{"compound": "Zn3Cd2Pd5F30", "space_group": "P1", "method": "ML-r2SCAN + SOC", "valence spin splitting coefficient α [eV Å]": 0.0667}
{"compound": "CuTaO4", "space_group": "P21/c", "method": "ML-r2SCAN + SOC", "valence spin splitting coefficient α [eV Å]": 0.0000}
{"compound": "triclinic Y12Ge5Te28", "space_group": "No. 1", "method": "ML-r2SCAN + SOC", "valence spin splitting coefficient α [eV Å]": 0.2985}
{"compound": "triclinic Li8Sb7AsN24", "space_group": "No. 1", "method": "ML-r2SCAN + SOC", "valence spin splitting coefficient α [eV Å]": 0.0898}
{"compound": "orthorhombic Na2PtBr2I2", "space_group": "No. 65", "method": "ML-r2SCAN + SOC", "valence spin splitting coefficient α [eV Å]": 0.0000}
{"compound": "KCdScCl6", "space_group": "P-31c", "method": "ML-r2SCAN + SOC", "valence spin splitting coefficient α [eV Å]": 0.0000}
{"compound": "rhombohedral CsAgCl2", "space_group": "No. 166", "method": "ML-r2SCAN + SOC", "valence spin splitting coefficient α [eV Å]": 0.0000}
{"compound": "cubic Cs2NaAlH6", "space_group": "No. 225", "method": "ML-r2SCAN + SOC", "valence spin splitting coefficient α [eV Å]": 0.0000}
{"compound": "monoclinic Ag2Sr(CO3)2", "space_group": "No. 12", "method": "ML-r2SCAN + SOC", "valence spin splitting coefficient α [eV Å]": 0.0000}
{"compound": "YBi2O4I", "space_group": "P4/mmm", "method": "ML-r2SCAN + SOC", "valence spin splitting coefficient α [eV Å]": 0.0000}
{"compound": "orthorhombic Ir2S2BrCl", "space_group": "No. 25", "method": "ML-r2SCAN + SOC", "valence spin splitting coefficient α [eV Å]": 0.2092}
{"compound": "monoclinic Ca2PbCu2S5", "space_group": "No. 12", "method": "ML-r2SCAN + SOC", "valence spin splitting coefficient α [eV Å]": 0.0000}
{"compound": "monoclinic C4H4F4Cl2", "space_group": "No. 14", "method": "ML-r2SCAN + SOC", "valence spin splitting coefficient α [eV Å]": 0.0000}
{"compound": "Sm2LaSbO6", "space_group": "P21/c", "method": "ML-r2SCAN + SOC", "valence spin splitting coefficient α [eV Å]": 0.0000}
{"compound": "CdMgAs3O2N5", "space_group": "P21/c", "method": "ML-r2SCAN + SOC", "valence spin splitting coefficient α [eV Å]": 0.0000}
{"compound": "monoclinic La2OCl4", "space_group": "No. 15", "method": "ML-r2SCAN + SOC", "valence spin splitting coefficient α [eV Å]": 0.0000}
{"compound": "orthorhombic Cs3PS4", "space_group": "No. 62", "method": "ML-r2SCAN + SOC", "valence spin splitting coefficient α [eV Å]": 0.0000}
{"compound": "orthorhombic Na16Ac3La9Bi4S32", "space_group": "No. 43", "method": "ML-r2SCAN + SOC", "valence spin splitting coefficient α [eV Å]": 0.0800}
{"compound": "monoclinic C12H6Se4W2", "space_group": "No. 14", "method": "ML-r2SCAN + SOC", "valence spin splitting coefficient α [eV Å]": 0.0000}
{"compound": "Rb3NaScB7H28", "space_group": "P2", "method": "ML-r2SCAN + SOC", "valence spin splitting coefficient α [eV Å]": 0.0719}
{"compound": "BaSrMn2O6", "space_group": "P31m", "method": "ML-r2SCAN + SOC", "valence spin splitting coefficient α [eV Å]": 0.0550}
{"compound": "monoclinic Na3Ca2PaTe6", "space_group": "No. 12", "method": "ML-r2SCAN + SOC", "valence spin splitting coefficient α [eV Å]": 0.0000}
{"compound": "monoclinic KSbP2Se6", "space_group": "No. 4", "method": "ML-r2SCAN + SOC", "valence spin splitting coefficient α [eV Å]": 0.2560}
{"compound": "monoclinic RbNaAs2O6", "space_group": "No. 15", "method": "ML-r2SCAN + SOC", "valence spin splitting coefficient α [eV Å]": 0.0000}